Surrogate-model predictions

compound, space group, case, functional, remark, result
orthorhombic HfO2, Pca21, F_i–Lu_Hf complex, ML-HSE06 hybrid DFT, shallow levels aren't counted, transition level above valence band (+1/0) 0.7 eV
CuAu-I ordered InGaAs2, P-4m2, "Ti on Ga's site next to interstitial N, an ordered alloy", ML-predicted HSE06 hybrid DFT, shallow levels aren't counted, transition level above valence band (+1/0) 0.04 eV
monoclinic HfO4Zr, Pc, "Si_Zr–Re_Hf complex, modeled as an ordered alloy", ML-estimated HSE06 hybrid DFT, shallow levels aren't counted, transition level above valence band (-4/-5) 5.43 eV
wurtzite AlN, P63mc, Mn on Al's site next to Zr on Al's site, ML-predicted HSE06 hybrid DFT, shallow levels aren't counted, transition level above valence band (+1/0) 1.75 eV
zinc-blende SiGe, F-43m, "Sr on Ge's site next to interstitial O, an ordered alloy", estimated HSE06 hybrid DFT, shallow levels aren't counted, transition level above valence band (+1/0) 0.12 eV
4H-SiC, P63mc, Se on C's site next to interstitial Li, estimated HSE06 hybrid DFT, shallow levels aren't counted, transition level above valence band (+3/+1) 1.7 eV
cubic MgO, Fm-3m, Cr_i–Ti_Mg complex, ML-predicted HSE06 hybrid DFT, shallow levels aren't counted, transition level above valence band (+1/0) 5.04 eV
quartz (O2Si), P3221, H_i–P_Si complex, ML-predicted HSE06 hybrid DFT, shallow levels aren't counted, transition level above valence band (0/-2) 7.21 eV
c-Si, -, O_Si–Ag_Si complex, estimated HSE06 hybrid DFT, shallow levels aren't counted, transition level above valence band (0/-1) 0.83 eV
hexagonal La2O3, P-3m1, "interstitial Li next to interstitial vanadium (V, which isn't a vacancy)", ML-estimated HSE06 hybrid DFT, shallow levels aren't counted, transition level above valence band (+2/+1) 3.96 eV
rutile SnO2, P42/mnm, vacancy of O next to interstitial Fe, ML-HSE06 hybrid DFT, shallow levels aren't counted, transition level above valence band (+2/+1) 2.23 eV
zinc-blende SeZn, F-43m, Mn_i–V_Se complex, ML-predicted HSE06 hybrid DFT, shallow levels aren't counted, transition level above valence band (+2/+1) 0.75 eV